Cs2Ca5Cu7Te12O3 (C2/m) by ML-r²SCAN => magnetisation 0.009 T
VCo₅Zn₆ (Cmmm) by ML-r²SCAN => states at the Fermi level 0.444 per eV per atom
ScNbAsRu (P4mm) by ML-r²SCAN => bulk over shear modulus 2.47
Y4Mg6TaNb3Zn2 (P4/mmm) by ML-r²SCAN => highest plasma frequency 3.50 eV
Ta₃RhZn (Pmmn) by ML-r²SCAN => reflectance (450 nm) 53.6 %
Al6Ge3Te8S4 (Pc) by ML-r2SCAN+rVV10 shifted to the HSE06 gap => onset of direct absorption at 10 per μm 2.64 eV
Sr₂YReO₆ (Fm3̄m) by ML-r²SCAN => sunlight absorbed by an opaque piece 80.6 %
Na2Ca3(CN2)4 (P21/c) by ML-r²SCAN => distance to the next conduction band 0.04 eV
ZnAg₄F₁₂ (C2/m) by ML-r2SCAN+U shifted to the HSE06 gap => refractive index at 589 nm 2.75
Al(001) on LaAlO3(11−20) (rhombohedral perovskite structure) by ML-r2SCAN+rVV10 (remark: this method failed a lab check) => contact angle 85 degrees
AcY₁₄Cd₂Ir₃₅N₂₈ (R3m) by ML-r²SCAN => states at the Fermi level 0.344 per eV per atom
NbW₃Te₆Se₂ (Pmm2) by ML-r2SCAN+rVV10 => formation energy with spin-orbit coupling -0.31 eV/atom
Li₂KNa₂ReO₆ (C2/m) by ML-r2SCAN shifted to the HSE06 gap => efficiency of an ideal solar cell 0.5 μm thick by direct absorption 0.6 %
SrAlO₃ (Cmcm) by ML-r²SCAN => strongest infrared line 686 cm-1
K₄NaCl₅ (P6₃/mmc) by ML-r2SCAN+rVV10 => cohesive energy 3.37 eV/atom
Fm3̄m Au(110) contact on P6₃mc SrS(101̄0) by ML-r2SCAN+rVV10 with HSE06 band edges (remark: this method failed a lab check) => hole barrier 1.88 eV
AgBi₂CuO₂S₂ (P4̄m2) by ML-r²SCAN => elastic constant (C12) 67 GPa
Ba₈Bi₅As (I4̄) by ML-r2SCAN+rVV10 => colour CIELAB (L*) 64.9
MgSe (Fm3̄m) by ML-r2SCAN and HSE06 => total infrared intensity 918 km/mol
SiSeS (C2/m), As on Se's site by ML-DD-RSH-CAM (remark: further charges may be stable) => transition level below conduction band (+1/0) 2.84 eV
ScRhAl (P4/nmm) by ML-r²SCAN => interband ε2 (2 eV) 17.3
Be₄B₉SeNO₁₅ (Fmm2) by ML-r²SCAN => vibrational free energy (100 K) 126.6 meV/atom
P6₄22 TaSi₂(101̄0)/Fm3̄m Ba₂MgWO₆(100) interface by ML-r2SCAN+rVV10 => shortest distance across 1.84 Å
K₄NaReCl₈ (C2/m) by ML-r²SCAN => r2SCAN gap without the coupling 0.95 eV